Estimates, from a fitted model

For each compound: ML-estimated photoelectric work function [eV]; ML-estimated bulk modulus K [gigapascals]; ML-estimated volume per atom [Å³]; ML-estimated Debye θ [K]
LaB<sub>5.9682</sub>S<sub>0.1218</sub> | 2.88 172 10.4 739
ZrS<sub>0.45</sub>Se<sub>1.55</sub> | 5.29 36.7 25 227
BaZnSF | 4.09 58 20 285
Pd<sub>0.4</sub>Pt<sub>0.6</sub> | 5.56 252 14.9 258
RbGe<sub>10</sub> (Im-3) | 3.59 53 23 277
Re<sub>0.71</sub>Mo<sub>0.29</sub>C (Fm-3m) | 5.02 406 10.2 599
HgZn<sub>6</sub>Bi<sub>6</sub>S<sub>16</sub> | 5.31 42.4 23 216
TiGa<sub>2</sub> | 4.23 108 15.8 434
Eu2VIn4Pd2 | 3.51 68 23 202
K<sub>0.2</sub>Mo<sub>0.8</sub> | 2.57 102 20 285
Nb<sub>0.75</sub>Zr<sub>0.25</sub>Cu<sub>2</sub> | 4.55 156 14.0 329
Y<sub>9</sub>Te<sub>2</sub> | 3.15 49.1 30 238
indium selenide bromide | 5.12 19.9 30 147
KFe<sub>2</sub>Sn<sub>2</sub> (I4/mmm) | 2.55 39.9 23 216
AgRh<sub>2</sub> | 4.86 190 14.8 342
Y<sub>5</sub>Si<sub>2.1</sub>Ge<sub>0.9</sub> | 3.11 74 24 345
DyTi<sub>0.05</sub>Zr<sub>0.95</sub>Sb | 2.62 82 25 239
Rb<sub>6</sub>YbSn<sub>3</sub>Br<sub>21</sub> | 5.08 12.3 35 121
Ca<sub>3</sub>MgO (Pm-3m) | 3.02 44.0 25 370
Mo<sub>0.5</sub>W<sub>0.5</sub>O<sub>3</sub> | 6.17 71 13.8 367
SmCrS<sub>2.7</sub>Se<sub>0.3</sub> | 5.04 94 19.2 338
europium monosilicide (Cmcm) | 2.76 54 25 275
KCr<sub>2</sub>As<sub>2</sub> | 1.51 39.1 21 230
Pt2Ge | 5.10 198 16.1 236
Ga<sub>2</sub>BiSe<sub>4</sub>S<sub>3</sub> | 5.40 28.6 25 196
V<sub>0.9</sub>Co<sub>0.1</sub> | 4.51 177 13.4 428
Rb0.2Cs0.8Cu4Se3 | 3.67 39.7 21 184
La0.72Sr0.28B6 | 2.50 170 10.3 781
KFeP | 2.45 34.5 22 296
Mn2CdP3Se6S3 | 5.07 31.9 23 195
Na3AlFe2Te2S3 | 3.87 33.4 23 232